Crystal	Method	Remark	Schottky barrier height for electrons [eV]
single-layer gallium telluride in contact with PdBi₂	ML-r²SCAN+rVV10 with HSE06 band edges	this method failed a lab check	0.38
single-layer α-In₂Se₃ (tetrahedral indium down) in contact with Ti₃C₂Cl₂	ML-r²SCAN+rVV10 with HSE06 band edges	this method failed a lab check	0.59
single-layer tin selenide in contact with 1T-TaS₂	ML-r²SCAN+rVV10 with HSE06 band edges	this method failed a lab check	1.49
single-layer germanium selenide in contact with yttrium(101̄0)	ML-r²SCAN+rVV10 with HSE06 band edges	this method failed a lab check	1.00
single-layer lead iodide in contact with palladium(110)	ML-r²SCAN+rVV10 with HSE06 band edges	this method failed a lab check	0.88
monolayer WS2 on NiSi2(110)	ML-r²SCAN+rVV10 with HSE06 band edges	this method failed a lab check	1.01
single-layer molybdenum diselenide in contact with niobium nitride (100)	ML-r²SCAN+rVV10 with HSE06 band edges	this method failed a lab check	0.33
single-layer bismuth selenide in contact with molybdenum(100)	ML-r²SCAN+rVV10 with HSE06 band edges	this method failed a lab check	-0.49
single-layer platinum disulfide in contact with nickel disilicide (110)	ML-r²SCAN+rVV10 with HSE06 band edges	this method failed a lab check	0.90
single-layer tin monosulfide in contact with lead(100)	ML-r²SCAN+rVV10 with HSE06 band edges	this method failed a lab check	0.83
single-layer zirconium diselenide in contact with Pt₃Sn(111)	ML-r²SCAN+rVV10 with HSE06 band edges	this method failed a lab check	0.33
single-layer WSi₂N₄ in contact with niobium carbide (100)	ML-r²SCAN+rVV10 with HSE06 band edges	this method failed a lab check	0.48